Compound & Symmetry & Theory & Remark & Result \\
\hline
Zr2TiN4 & Pbam & ML-HSE06 & - & clamped-ion dielectric permittivity ε(∞) 10.0 \\
ScGeS3 & C2/m & ML-r²SCAN+rVV10 & - & bulk elastic modulus 35.6 GPa \\
TiN/AlGaSb2(001) Schottky junction & - & ML-r²SCAN & - & interface energy per unit area 1.58 J/m^2 \\
P4/mmm NbIr(101) on I4/mmm Bi2O2Te(101) & - & ML-r²SCAN+rVV10 with HSE06 band edges & this method failed a lab check & n-type SBH -0.60 eV \\